formula & method & remark & Schottky barrier to the conduction band [eV] \\
\hline
TaPt$_3$/Si(100) Schottky junction & ML-r2SCAN with HSE06 band edges & this method failed a lab check & 0.6 \\
Hf$_5$Ge$_3$/4H-SiC(000$\bar{1}$) Schottky junction & ML-r2SCAN with HSE06 band edges & this method failed a lab check & 1.2 \\